Surrogate-model predictions

formula; theory; remark; work of separation [J/m²]
tetragonal YSi2(001) covered by cubic Ir(111); ML-predicted r²SCAN+rVV10; -; 4.48
wurtzite-derived Mg2PN3(100) covered by monoclinic Ir4Si5(001); ML-predicted r²SCAN+rVV10; this method failed a lab check: work of separation; 1.88
fcc Ag(110) covered by cubic LaPb3(110); ML-predicted r²SCAN+rVV10; -; 1.55
cubic PbS(110) covered by cubic LaSe(100); ML-predicted r²SCAN+rVV10; this method failed a lab check: work of separation; 1